Estimates for ideal, clean interfaces

According to ML-predicted r2SCAN+rVV10, a film of trigonal platinum diselenide (0001) on orthorhombic Fe3Al2Si4(010) has a W_sep of 1.15 J/m2.
At the ML-predicted r2SCAN+rVV10 level, tin(100) on graphite-type carbon(0001) (remark: this method failed its lab check) shows a W_sep of 0.31 J/m2.
According to ML-predicted r2SCAN+rVV10, a film of rutile-type iridium oxide (100) on cubic CoGa(110) has a W_sep of 2.72 J/m2.
At the ML-predicted r2SCAN+rVV10 level, P42/ncm AuI(001) on P3121 Te(10-10) shows a W_sep of 0.21 J/m2.
According to ML-predicted r2SCAN+rVV10, a film of tetragonal yttrium disilicide (103) on L12 VRh3(100) has a W_sep of 4.57 J/m2.
At the ML-predicted r2SCAN+rVV10 level, a film of tetragonal ditantalum silicide (101) on orthorhombic scandium monosilicide (001) shows a W_sep of 3.02 J/m2.
According to ML-predicted r2SCAN+rVV10, a film of hexagonal tungsten carbide (10-10) on tetragonal Hf5Te4(110) has a W_sep of 2.19 J/m2.
According to ML-predicted r2SCAN+rVV10, a film of cubic lead sulfide (111) on cubic rubidium oxide (111) has a W_sep of 0.95 J/m2.
At the ML-predicted r2SCAN+rVV10 level, a film of CaF2-type nickel disilicide (110) on hexagonal lithium peroxide (0001) (remark: this method failed a lab check: work of separation) shows a W_sep of 0.85 J/m2.
At the ML-predicted r2SCAN+rVV10 level, a film of tetragonal yttrium tetraboride (100) on anti-ThCr2Si2-type Gd2BiO2(101) shows a W_sep of 2.13 J/m2.
At the ML-predicted r2SCAN+rVV10 level, a film of hexagonal thulium(10-11) on orthorhombic V3B4(112) shows a W_sep of 3.59 J/m2.
According to ML-predicted r2SCAN+rVV10, a film of cubic LaMg2(100) on cubic lithium telluride (110) (remark: this method failed a lab check: work of separation) has a W_sep of 0.71 J/m2.
According to ML-predicted r2SCAN+rVV10, a film of δ-TaNi3(010) on cubic LaPd3(110) has a W_sep of 4.02 J/m2.
At the ML-predicted r2SCAN+rVV10 level, titanium(0001) on C-terminated tungsten carbide (0001) (remark: this method has passed no lab check, and failed one on pairs that react) shows a W_sep of 10.04 J/m2.
According to ML-predicted r2SCAN+rVV10, Cmcm ZrGe2(010) on Im-3m Ir3Ge7(100) has a W_sep of 2.68 J/m2.
According to ML-predicted r2SCAN+rVV10, a film of body-centered cubic niobium(110) on tetragonal tantalum tetratelluride (100) has a W_sep of 1.79 J/m2.